Predictions of a model fitted to DFT for real and hypothetical materials (not calculations):

Compound, Symmetry, Functional, Work function [eV]
intermetallic LaY2Ni2(010) slab, C2/c, ML-DFT-r2SCAN, 2.83